# Learned estimates of DFT results for materials that may not exist

Within ML-r²SCAN+rVV10, LiCr2O4IBr4 (P-1) is found to have a bulk modulus of 17 GPa.
Within ML-r²SCAN and r²SCAN+rVV10, OS2SeZr2 (Pnma) is found to have an electronic permittivity of 9.
Within ML-HSE06+SOC, an In0.25Al0.75Sb0.4375P0.5625/InxGa1−xP (x = 0.25) heterostructure on GaAs(110) (remark: this method failed a lab check) is found to have an electron barrier from the first layer into the second of 0.4 eV.
Within ML-r²SCAN, B4WYb(010) surface (Cmmm) is found to have a work function of 3.5 eV.
Within ML-HSE06, AlBaO4Y (Pnma) (remark: without LO-TO splitting) is found to have a highest zone-center phonon frequency of 836 cm⁻¹.
Within ML-r²SCAN, a neutral nitrogen vacancy (V_N) in InN2Y (Pna21) (N-rich) is found to have a formation energy of 2.1 eV.
A dilute Ag solute in Cr (Im-3m) was studied in ML-r²SCAN, where its heat of solution from its element equals 1.9 eV.
Within ML-r²SCAN+rVV10, Bi4Ga4K3(010) surface (P21/m) is found to have a work function of 3.4 eV.